Dy₂Fe₂O₉Sb₂ (Pbam); ML-r2SCAN+U; G: 50 GPa
As₂Mg₄Sb (I4̄2m); ML-r2SCAN+rVV10; G: 16.8 GPa
Nb7Te6 (P-1); ML-r2SCAN meta-GGA; G: 38.8 GPa
Ce₃O₂₄Th₃Tm₈ (P2₁/c); ML-r2SCAN+rVV10; G: 80 GPa